Estimated by a model fitted to DFT

monoclinic ZrO2 (P21/c), C on O's site next to Cu on Zr's site | surrogate HSE | pairing energy for C_O′′ + Cu_Zr′′′ -> (C_O-Cu_Zr)′′′′′ (positive if bound) -0.95 eV
monoclinic HfO2 (P21/c), Be on Hf's site next to Sr on Hf's site | ML-predicted HSE | pairing energy for Be_Hf^{×} + Sr_Hf′′ -> (Be_Hf-Sr_Hf)′′ (positive if bound) 1.88 eV
Si2N2O (Cmc21, no. 36), pair made of a silicon-on-nitrogen antisite defect and substitutional indium on the silicon site | ML-estimated HSE | pairing energy for In_Si^{×} + Si_N^{••} -> (In_Si-Si_N)^{••} (positive if bound) 3.65 eV
bixbyite In2O3 (Ia-3), Be on In's site next to Cl on O's site | ML-estimated HSE | pairing energy for Be_In^{×} + Cl_O^{•} -> (Be_In-Cl_O)^{•} (positive if bound) 0.88 eV
4H-SiC (P63mc, no. 186), pair made of substitutional iron on the silicon site and substitutional chromium on the silicon site | ML-predicted HSE | pairing energy for Cr_Si^{•} + Fe_Si^{•} -> (Cr_Si-Fe_Si)^{••} (positive if bound) 0.1 eV
diamond-cubic Ge (Fd-3m), P on Ge's site next to interstitial Cr | ML-HSE | pairing energy for P_Ge^{•} + Cr_i^{×} -> (P_Ge-Cr_i)^{•} (positive if bound) 0.27 eV
zinc-blende GaAs (F-43m), Be on Ga's site next to Te on As's site | ML-HSE | pairing energy for Be_Ga′ + Te_As^{•} -> (Be_Ga-Te_As)^{×} (positive if bound) 0.48 eV
InGaZnO4 (P2/m, no. 10), pair made of substitutional scandium on the indium site and substitutional barium on the indium site, an ordered alloy | surrogate HSE | pairing energy for Ba_In′ + Sc_In^{×} -> (Ba_In-Sc_In)′ (positive if bound) 0.11 eV
alpha-Al2O3 (R-3c), Mo on Al's site next to Sc on Al's site | ML-estimated HSE | pairing energy for Fermi energy at the conduction band edge (positive if bound) 0.67 eV
rock salt MgO, pair made of substitutional tellurium on the oxygen site and substitutional fluorine on the oxygen site | ML-predicted HSE | pairing energy for neutral defects (positive if bound) 0.36 eV
h-BN (P63/mmc, no. 194), pair made of substitutional lithium on the boron site and a boron-on-nitrogen antisite defect | estimated HSE | pairing energy for B_N^{×} + Li_B^{×} -> (B_N-Li_B)^{×} (positive if bound) 3.84 eV
wurtzite GaN (P63mc, no. 186), pair made of interstitial iron and substitutional carbon on the nitrogen site | estimated HSE | pairing energy for C_N′ + Fe_i^{•} -> (C_N-Fe_i)^{×} (positive if bound) 0.94 eV
monoclinic Ga2O3, pair made of interstitial fluorine and a missing oxygen atom | estimated HSE | pairing energy for v_O^{••} + F_i′ -> (v_O-F_i)^{•} (positive if bound) 2.14 eV
ordered Hf0.5Zr0.5O2 (Pc, no. 7), pair made of substitutional gallium on the hafnium site and substitutional barium on the zirconium site, an ordered alloy | ML-HSE | pairing energy for neutral defects (positive if bound) 1.37 eV
2H-WS2, pair made of interstitial beryllium and substitutional oxygen on the sulfur site | ML-predicted HSE | pairing energy for O_S^{×} + Be_i^{•} -> (O_S-Be_i)^{•} (positive if bound) 0.29 eV
Si-I, pair made of interstitial sodium and interstitial manganese | surrogate HSE | pairing energy for Mn_i^{•} + Na_i^{•} -> (Mn_i-Na_i)^{••} (positive if bound) -0.05 eV